Estimated by a model fitted to DFT

According to ML-HSE06 hybrid DFT, Li on Hf's site next to N on O's site in monoclinic HfO2 (space group P21/c) (remark: shallow levels aren't counted) has a transition level above valence band (+4/+2) of 1.18 eV.